Surrogate-model predictions

cubic In2O3, Sb occupying one In site and the F-on-O substitution on neighbouring sites by ML-predicted HSE06 (remark: shallow levels aren't counted) → charge transition level (+2/+1) below the conduction band minimum 0.19 eV
silicon, Pt on Si's site next to interstitial Co by estimated HSE06 → reaction energy gain for Pt_Si(0) + Co_i(+1) → Pt_Si–Co_i(+1) 0.63 eV
zinc-blende GaP (F-43m), 1NN complex of In substituting for Ga with interstitial O by estimated HSE06 → charge-conserving binding energy for In_Ga(0) + O_i(0) → In_Ga–O_i(0) -0.04 eV
h-BN, Br on N's site next to C on B's site by ML-estimated HSE06 (remark: shallow levels aren't counted) → +2/+1 charge-state transition energy above the VBM 1.35 eV
4H-SiC (P63mc), Sc_Si-Sn_Si pair by ML-predicted HSE06 → binding energy of the neutral pair -0.05 eV
HfZrO4 (Pc), Ti on Zr's site next to Y on Zr's site, an ordered alloy by ML-estimated HSE06 → neutral binding energy 0.26 eV
wurtzite GaN (P63mc), 1NN complex of interstitial O with the S-on-N substitution by ML-predicted HSE06 → binding energy (positive if they attract) (S_N(+1) + O_i(0) → S_N–O_i(+1)) -0.02 eV
sapphire (Al2O3), H interstitial next to a single Li atom replacing Al by estimated HSE06 → complex binding energy with E_F at the conduction band's bottom -0.65 eV
InGaZnO4 (P2/m), Fe_Ga-Li_Zn pair, an ordered alloy by estimated HSE06 → energy gain upon Fe_Ga(0) + Li_Zn(-1) → Fe_Ga–Li_Zn(-1) 0.04 eV
c-BAs, extra H atom between lattice sites next to Co at an interstitial site by ML-predicted HSE06 → binding energy (positive if they attract) (Co_i(+1) + H_i(0) → Co_i–H_i(+1)) 0.5 eV
HfO2 (Pca21), arsenic at an oxygen site next to tellurium in place of one oxygen atom by ML-predicted HSE06 (remark: shallow levels aren't counted) → position of the +5/+3 level above the VBM 1.73 eV
hafnon, HfSiO4, single Y atom replacing Si and one In atom in place of a host Hf atom side by side by surrogate HSE06 → complex binding energy, In_Hf(-1) + Y_Si(+1) → In_Hf–Y_Si(0) 0.79 eV